Estimated by a model fitted to DFT

According to ML-r2SCAN+rVV10, BaSrTi₂O₆(100) [perovskite (110)] covered by Co₂Si(100) (remark: this method failed a lab check: work of separation) has a work of separation per unit area of 1.5 J m⁻².
According to ML-r2SCAN+rVV10, Re(0001)/TaSi₂(101̄1) (C40 type) (remark: this method has passed no lab check, and failed one on pairs that react) has an interface separation energy of 4.2 J m⁻².
According to ML-r2SCAN+rVV10, CsF(110) covered by GdAlO₃(001) has a work of separation per unit area of 0.6 J m⁻².
According to ML-r2SCAN+rVV10, IrF₃(101̄4) covered by Bi₂Ir₂O₇(100) (remark: this method failed a lab check: work of separation) has a work of separation per unit area of 2 J m⁻².
According to ML-r2SCAN+rVV10, Ag₂BaSnSe₄(001) covered by Nb₃Pt(100) (remark: this method failed a lab check: work of separation) has a work of separation per unit area of 2.6 J m⁻².
According to ML-r2SCAN+rVV10, Ta₂B(001) covered by CuMnAs(001) has a work of separation per unit area of 4.4 J m⁻².
At the ML-r2SCAN+rVV10 level, WSe₂(0001) covered by BiO₂(100) shows a work of separation per unit area of 0.3 J m⁻².
According to ML-r2SCAN+rVV10, RbLaS₂(0001) covered by Cu(111) (remark: this method failed a lab check: work of separation) has a work of separation per unit area of 0.3 J m⁻².
At the ML-r2SCAN+rVV10 level, Fm-3m KBr(100) on I-42d CuGaSe2(110) shows a work of separation per unit area of 0.2 J m⁻².
According to ML-r2SCAN+rVV10, GaP(110) covered by NdHg(111) (remark: this method failed a lab check: work of separation) has a work of separation per unit area of 1.7 J m⁻².
According to ML-r2SCAN+rVV10, ZrB₂(0001) covered by NbB(001) has a work of separation per unit area of 5.2 J m⁻².
At the ML-r2SCAN+rVV10 level, HfSe₂(0001) covered by InSbS₃(001) shows a work of separation per unit area of 0.2 J m⁻².
According to ML-r2SCAN+rVV10, BiSe₂(101̄) covered by Rb₂PtS₂(011) has a work of separation per unit area of 0.6 J m⁻².
According to ML-r2SCAN+rVV10, Ti₃SiC₂(0001) covered by PtSi(100) has a work of separation per unit area of 4.5 J m⁻².
At the ML-r2SCAN+rVV10 level, IrSb₃(110) covered by NaMgF₃(001) shows a work of separation per unit area of 0.4 J m⁻².
At the ML-r2SCAN+rVV10 level, CsCuO(010) covered by ZnWO₄(010) shows a work of separation per unit area of 0.4 J m⁻².